At the ML-HSE06 level, LaErO₃ [P3m1, No. 156] shows an electronic polarisability of 8.7 Å³ per formula unit.
According to ML-r2SCAN+SOC, K2La2ZrSe6 [C2/m] has a conduction spin splitting coefficient α of 0.0000 eV Å.
At the ML-r2SCAN+rVV10 level, Cs2AgAmF6 [Fm-3m] shows a distance to the next valence band of 0.000 eV.
According to ML-r2SCAN, La₃Cu₂In₇ [R3̄m, No. 166] has an interband ε2 (1.5 eV) of 34.5.
According to ML-r2SCAN, Rh₂Ag₇HfP₃ [I4̄m2, No. 119] has a lowest plasma frequency of 1.96 eV.
According to ML-r2SCAN, LaAu₃Bi₂ [Im3̄, No. 204] has a Young's modulus of 52 GPa.
According to ML-HSE06, Rb2CdAs(SH)S3 [P-1] has an electronic polarisability of 27.5 Å³ per formula unit.
At the ML-r2SCAN level, Zn2GaAsO6 [C2/c] shows a r2SCAN gap without the coupling of 2.51 eV.
According to ML-r2SCAN, Mg8AgPt2 [Immm] has a Poisson ratio of 0.317.
At the ML-r2SCAN+rVV10 and r2SCAN level, Mg₂HgBaSe₄ [I4̄2m, No. 121] shows a largest shear thickness coupling k2 of 4.4 %.
According to ML-r2SCAN+rVV10, MnTiTe₄ [P2/m, No. 10] has a log moment slope with log volume of 0.40.
At the ML-r2SCAN+U level, Sr4VAuO8 [C2/m] (at 300 K) shows a frequency below which heat is carried (90%) of 287 cm-1.
At the ML-r2SCAN level, Ba₃In₂Sc₂ [C2/m, No. 12] shows a width of hyperbolic range of 0.000 eV.
At the ML-r2SCAN level, Mn₂AlB₄ [Immm, No. 71] shows an absorption of a small sphere in water (400 to 700 nm) of 14.0 μm²/μm³.
At the ML-r2SCAN level, V₇Cr₂Ga₅Rh₅ [P2₁/m, No. 11] shows a states at Fermi level of 0.437 per eV per atom.
At the ML-r2SCAN level, Ca₃SO₆ [P2₁/c, No. 14] (T = 300 K) shows a frequency below which heat is carried (50%) of 83.7 cm-1.
At the ML-r2SCAN+rVV10 level, hexagonal ZrTe(101̄1) covered by cubic Na(100) shows a contact potential of -0.85 eV.
At the ML-r2SCAN+rVV10 level, Ti-terminated PbTiO₃(100) covered by Mg(0001) shows a spacing of 1.81 Å.
At the ML-r2SCAN+rVV10 level, Ba₂ScInS₅ [Cmc2₁, No. 36] shows an estimated least direct gap slope with log volume of 1.37 eV.
At the ML-r2SCAN+U level, PdCrBr₆ [P1̄, No. 2] (T = 300 K) shows a lattice thermal conductivity (c) of 1.25 W/(m K).
According to ML-r2SCAN+rVV10 shifted to the HSE06 gap, MgKSBr [R3̄m, No. 166] has a refractive index at 589 nm (along c) of 1.88.
At the ML-r2SCAN level, ZrCo₂As₂Ir₉Pd₁₆ [P4/mmm, No. 123] shows an interband ε2 (1.5 eV) of 40.6.
According to ML-r2SCAN+U, InGaTaF₆ [P312, No. 149] has a longitudinal sound speed of 2.43 km/s.
According to ML-r2SCAN+rVV10, PbFCl-type strontium fluoride iodide has a vibrational free energy (100 K) of 20.7 meV/atom.